crystal, symmetry, case, functional, remark, result
GeS2Se4Si4, "I-4m2, tetragonal", "V(Se), in the growth that favours it most", ML-r2SCAN+rVV10 with HSE06 band edges, further charges may be stable, formation energy with the Fermi level at midgap 1.88 eV
Ni2Se4SiZn, "I-42m, tetragonal", (001) face, ML-DFT-r2SCAN, -, γ_surf 0.40 J m⁻²
amorphous Si44Y35Al21 oxynitride with 10% N, -, -, ML-r2SCAN+rVV10, a learned potential made the glass, material density 3.67 g/cm3
K3Y3PaS8, I4/mcm, -, ML-r2SCAN+rVV10, -, effective mass of electrons 0.98 m0
Au2RhZn3, "Cmcm, orthorhombic", -, ML-DFT-r2SCAN, -, estimated band gap 0.00 eV
Im-3m Li(110) on Amm2 BaTiO3(100), -, -, ML-r2SCAN+rVV10, this method failed a lab check, ideal work of separation (W_sep) 2.16 J m⁻²
1L WSe2 on a NbN(100) electrode, -, -, ML-r2SCAN+rVV10, -, unrelaxed work of adhesion 0.89 J m⁻²
F6NaRb2Tl, "Fm-3m, cubic", -, ML-r2SCAN+rVV10, -, modulus of rigidity 22.7 GPa
Ni2V4O9, Cc, -, ML-DFT-HSE06, without LO-TO splitting, ω_max(Γ) 730 1/cm
"crystalline Mo3WC4/amorphous ZrO2 gate stack, with 4.5 interfacial O atoms per nm²", -, -, ML-DFT-r2SCAN, a learned potential made the glass; this method failed a lab check, WF_eff 4.27 eV
ordered Sn0.125Si0.875C, "R3m, rhombohedral", "neutral V(Si), Si-rich", ML-DFT-r2SCAN, -, formation enthalpy 5.92 eV
tetragonal ZnGa2Se4(100)/hexagonal MoSe2(0001), -, -, ML-r2SCAN+rVV10 with HSE06 band edges, -, VBO (ZnGa2Se4 − MoSe2) -1.64 eV